Estimates for ideal, clean interfaces

When Imm2 Cu2SnTe3(010) on Imma BaAg2(112) is calculated with ML-predicted r2SCAN+rVV10, the work of separation is 1.44 J/m².
We ran ML-predicted r2SCAN+rVV10 on Pnma YAlO3(001) on Pnma CaTiO3(001) and found that its work of separation is 3.37 J/m².
When P63/mmc Zr(10-11) on P4mm PbTiO3(210) is calculated with ML-predicted r2SCAN+rVV10 (remark: this method failed a lab check: work of separation), the work of separation is 3.29 J/m².
When hexagonal Hf<sub>3</sub>Al<sub>3</sub>C<sub>5</sub>(0001)/hexagonal Li<sub>3</sub>As(0001) is calculated with ML-predicted r2SCAN+rVV10 (remark: this method failed a lab check: work of separation), the work of separation is 1.09 J/m².
We ran ML-predicted r2SCAN+rVV10 on P42/mnm Ti2N(111) on Fm-3m RbCl(100) (remark: this method failed a lab check: work of separation) and found that its work of separation is 0.56 J/m².
We ran ML-predicted r2SCAN+rVV10 on R-3c Ni3C(11-23) on Pm-3m TmTl(110) and found that its work of separation is 3.35 J/m².
When tetragonal NbAs(001)/orthorhombic BaSiO<sub>3</sub>(001) is calculated with ML-predicted r2SCAN+rVV10 (remark: this method failed a lab check: work of separation), the work of separation is 0.97 J/m².
When orthorhombic Zr<sub>3</sub>AlN(001)/cubic NbN(100) is calculated with ML-predicted r2SCAN+rVV10, the work of separation is 2.75 J/m².
We ran ML-predicted r2SCAN+rVV10 on hexagonal LaGa<sub>2</sub>(0001)/hexagonal CdSe(11-20) (remark: this method failed a lab check: work of separation) and found that its work of separation is 1.83 J/m².
When Ag(111) on Li3PO4(110) (lithiophosphate structure) is calculated with ML-predicted r2SCAN+rVV10 (remark: this method failed a lab check: a work of adhesion's change between two substrates), the work of separation is 0.52 J/m².
We ran ML-predicted r2SCAN+rVV10 on tetragonal Mo<sub>5</sub>Ge<sub>3</sub>(100)/cubic V(100) and found that its work of separation is 3.7 J/m².
We ran ML-predicted r2SCAN+rVV10 on tetragonal TiSb<sub>2</sub>(112)/cubic Ni(111) and found that its work of separation is 2.86 J/m².
When tetragonal CuAlSe<sub>2</sub>(101)/orthorhombic SrN<sub>6</sub>(113) is calculated with ML-predicted r2SCAN+rVV10, the work of separation is 0.74 J/m².
When orthorhombic Pt<sub>3</sub>Ge<sub>2</sub>(001)/cubic Pd(100) is calculated with ML-predicted r2SCAN+rVV10, the work of separation is 3.27 J/m².
We ran ML-predicted r2SCAN+rVV10 on Fd-3m Fe3O4(110) on Fm-3m LiH(100) (remark: this method failed a lab check: work of separation) and found that its work of separation is 1.42 J/m².
We ran ML-predicted r2SCAN+rVV10 on cubic Ni(100)/tetragonal Gd<sub>2</sub>BiO<sub>2</sub>(101) and found that its work of separation is 1.99 J/m².
We ran ML-predicted r2SCAN+rVV10 on R-3m Bi(01-12) on I41md NbAs(101) and found that its work of separation is 1.63 J/m².
We ran ML-predicted r2SCAN+rVV10 on a Na(110) coating on Nb-terminated Nb<sub>2</sub>AlC(0001) (remark: this method has passed no lab check, and failed one on pairs that react) and found that its work of separation is 1.46 J/m².
We ran ML-predicted r2SCAN+rVV10 on tetragonal IrO<sub>2</sub>(110)/monoclinic Ni<sub>3</sub>Sn<sub>4</sub>(100) and found that its work of separation is 2.41 J/m².
We ran ML-predicted r2SCAN+rVV10 on P63/mmc MoSe2(0001) on Pnma SrHfO3(001) and found that its work of separation is 0.4 J/m².
We ran ML-predicted r2SCAN+rVV10 on orthorhombic VB(010)/tetragonal W<sub>5</sub>Si<sub>3</sub>(100) and found that its work of separation is 3.62 J/m².
When TaN(10-10) [P-6m2]/rhombohedral PtTe(0001) is calculated with ML-predicted r2SCAN+rVV10, the work of separation is 0.58 J/m².
We ran ML-predicted r2SCAN+rVV10 on hexagonal AlN(0001)A/cubic Ar(111) and found that its work of separation is 0.01 J/m².
When orthorhombic NiB(010)/rhombohedral GeTe(11-20) is calculated with ML-predicted r2SCAN+rVV10 (remark: this method failed a lab check: work of separation), the work of separation is 1.33 J/m².